# Output of a DFT surrogate for known or invented materials (not calculations)

When Zn₂PdZr₂ (P4/mbm) is calculated with ML-DFT (r2SCAN), the modulus of elasticity in shear is 55 GPa.
When non-crystalline S-Ga (23 at.% Ga, balance S) is calculated with ML-r2SCAN+rVV10 (remark: a learned potential made the glass), the E is 19.3 GPa.
When the Bi₃Pt₅ (100) surface (C2/c) is calculated with ML-DFT (r2SCAN), the vacuum work function is 4.21 eV.
When the Cr₃Ti₁₂Sc₄Si₈C₁₈ (011) surface (Pmmn) is calculated with ML-RPBE, the RPBE adsorption energy of H is -0.60 eV.
When RbKOHCl (P1) is calculated with ML-DFT (r2SCAN), the effective mass of electrons is 0.48 m_e.
When MgB₇ (Cmmm) is calculated with ML-hybrid DFT (HSE06), the estimated E_gap is 1.55 eV.
We ran ML-hybrid DFT (HSE06) on Y2MnS4 (Cmc21) and found that its ε_inf is 6.31.
When MnC2S2 (P-1) is calculated with ML-r2SCAN+rVV10 and PBEsol+U, the low-frequency dielectric constant is 10.0.
We ran ML-r2SCAN+U on RhFe₃Cd₂O₈ (R3̄m) and found that its enthalpy of formation is -1.48 eV per atom.
We ran ML-r2SCAN+rVV10 on monolayer PdS2 on PtTe and found that its work of separation without relaxation is 0.32 J/m².
When non-crystalline aluminum silicon lutetium oxide (Si/(Al+Si+Lu) = 0.27, Lu/(Al+Si+Lu) = 0.22) is calculated with ML-hybrid DFT (HSE06) (remark: a learned potential made the glass), the estimated band gap including tail states is 5.42 eV.
When MoCoF5 (C2/m) is calculated with ML-hybrid DFT (HSE06), the ε_inf is 2.41.
We ran ML-r2SCAN+rVV10 on InScGeBr₆ (P312) and found that its estimated E_gap is 2.26 eV.
We ran ML-r2SCAN+rVV10 on the MnTlF₃ (101) surface (Pnma) (from the bulk band edges) and found that its ionization potential (IP) is 5.11 eV.
When Mg₂Ni₉Sc (P4/mmm) is calculated with ML-DFT (r2SCAN), the modulus of elasticity in shear is 76 GPa.
When the interface of La₀.₅Y₀.₅Sc₀.₂₅In₀.₇₅O₃ with La₀.₅Bi₀.₅In₀.₅Y₀.₅O₃, (001) orientation, at the in-plane lattice constant of Ba₀.₅Ca₀.₅ZrO₃ is calculated with an ML model of a dielectric-dependent hybrid with spin–orbit coupling (remark: this method failed a lab check), the VBO (first layer relative to the second layer) is -0.64 eV.
When CdCs₄Ge₂O₇ (P1̄) is calculated with ML-DFT (r2SCAN), the effective mass of electrons is 0.44 m_e.
When YNb3O6 (P6322) is calculated with ML-DFT (r2SCAN), the K_0 is 175 GPa.
We ran ML-DFT (r2SCAN) on AgGeSbO₅ (C2/c) and found that its ε_inf is 3.97.
We ran ML-DFT (r2SCAN) on NiBe₃Y₂F₁₄ (P4/mcc) and found that its r2SCAN electronic dielectric constant is 2.10.
When La₄GeSiN (Cmcm) is calculated with ML-DFT (PBEsol), the room-temperature resistivity is 153 micro-ohm cm.
We ran ML-r2SCAN+rVV10 with HSE06 band edges on the SrBiO₃ (011)/monoclinic Al₂O₃ (100) interface and found that its VBO (film relative to the substrate) is 2.13 eV.
We ran ML-r2SCAN+rVV10 with HSE06 band edges on the Li₂CeP₂ (0001)/Co₃O₄ (110) interface and found that its VBO (film relative to the substrate) is 1.17 eV.
When the CuSi₂Sb₃ (010) surface (Cc) is calculated with an ML model of the study of adsorption in HSE06+D4 (starting from r2SCAN's structures), the CO adsorption energy (HSE06+D4) is -0.76 eV.